Machine-learning estimates, not calculations

crystal; space group; case; method; remark; result
ZnTe; -; B(Zn) diffusing via V(Zn) in charge state -1, zinc-blende; ML-predicted HSE06; -; migration energy 1.99 eV
hafnon (HfSiO4); -; oxygen interstitial beside tin at a silicon site; ML-HSE06; shallow levels aren't counted; ε(0/-2) − E_V 2.95 eV
Al2O3; R-3c; interstitial Mn in the +4 charge state, corundum; ML-HSE06; -; migration energy 3.62 eV
fluorite CeO2; -; germanium replacing a cerium atom beside gallium in place of one oxygen atom; ML-estimated HSE06; shallow levels aren't counted; location of ε(+3/+1) above the valence band edge 2.2 eV